Estimates for ideal, clean interfaces

Fm-3m HoTe(100) on Fm-3m ZrC(100) by surrogate r2SCAN+rVV10 -> work of separation 1.18 J/m²
P3̄m1 dititanium oxide (101̄0)/Fm3̄m Co₂MnSi(211) by surrogate r2SCAN+rVV10 -> work of separation 4.3 J/m²
I4/mcm Mo5Si3(100) on Fm-3m LaP(100) by surrogate r2SCAN+rVV10 (remark: this method failed a lab check: work of separation) -> work of separation 2.52 J/m²
Pm3̄m lanthanum hexaboride (111)/P6₃/mmc dihafnium sulfide (0001) by surrogate r2SCAN+rVV10 -> work of separation 3.25 J/m²
P6₃/mmc titanium(0001)/R3̄m RbLuS₂(0001) by surrogate r2SCAN+rVV10 (remark: this method failed a lab check: work of separation) -> work of separation 0.33 J/m²
Fm3̄m Co₂FeAl(110)/P4/nmm lanthanum copper oxysulfide (102) by surrogate r2SCAN+rVV10 (remark: this method failed a lab check: work of separation) -> work of separation 1.47 J/m²
P4/mbm Hf3Ge2(100) on Fm-3m LiF(100) by surrogate r2SCAN+rVV10 (remark: this method failed a lab check: work of separation) -> work of separation 0.77 J/m²
Pbam Ru₅Si₃(100)/Pm3̄m ErMg(110) by surrogate r2SCAN+rVV10 -> work of separation 3.8 J/m²
P-43n Ag3PO4(110) on Fd-3m MgAl2O4(110) by surrogate r2SCAN+rVV10 -> work of separation 1.22 J/m²
P6̄m2 tungsten carbide (112̄0)/Pm3̄m YPd₃(100) by surrogate r2SCAN+rVV10 -> work of separation 3.7 J/m²
R3̄c chromia(0001)/R3̄c aluminum fluoride (0001) by surrogate r2SCAN+rVV10 -> work of separation 0.99 J/m²
Pm3̄m NdZn(100)/P1̄ magnesium pyrovanadate (001) by surrogate r2SCAN+rVV10 (remark: this method failed a lab check: work of separation) -> work of separation 1.68 J/m²
Pm3̄m TiRu(100)/F4̄3m silver iodide (110) by surrogate r2SCAN+rVV10 (remark: this method failed a lab check: work of separation) -> work of separation 1.7 J/m²
Pnma Ru₄Si₃(001)/P4mm barium titanate (100) by surrogate r2SCAN+rVV10 (remark: this method failed a lab check: work of separation) -> work of separation 1.95 J/m²
Pm3̄m HfIr₃(111)/P4/mmm MnIr(112) by surrogate r2SCAN+rVV10 -> work of separation 4.57 J/m²
P4₂/mnm dititanium nitride (111)/P2₁/c lanthanum vanadate (010) by surrogate r2SCAN+rVV10 (remark: this method failed a lab check: work of separation) -> work of separation 2.53 J/m²
C2/c lanthanum niobate (110)/Pnma SrGd₂O₄(001) by surrogate r2SCAN+rVV10 -> work of separation 1.1 J/m²
interface between nickel(001) and ruthenium diboride-structured ruthenium diboride (110) by surrogate r2SCAN+rVV10 (remark: this method has passed no lab check, and failed one on pairs that react) -> work of separation 4.52 J/m²
Pm3̄m SmRh(110)/Pnma magnesium orthosilicate (100) by surrogate r2SCAN+rVV10 (remark: this method failed a lab check: work of separation) -> work of separation 1.55 J/m²
P6₃/mmc rhodium monotelluride (101̄1)/Pmmn ruthenium diboride (110) by surrogate r2SCAN+rVV10 -> work of separation 2.8 J/m²
Im3̄m lithium(110)/P2₁2₁2₁ BeO₂H₂(001) by surrogate r2SCAN+rVV10 (remark: this method failed a lab check: work of separation) -> work of separation 0.58 J/m²
Pm-3n V3Si(100) on Cmcm TiSi2(010) by surrogate r2SCAN+rVV10 -> work of separation 3.84 J/m²
Pm3̄m FeCo(110)/P4mm barium titanate (210) by surrogate r2SCAN+rVV10 (remark: this method failed a lab check: work of separation) -> work of separation 1.77 J/m²
C2/m In2Si2O7(110) on Pnma BaH2(100) by surrogate r2SCAN+rVV10 -> work of separation 1.75 J/m²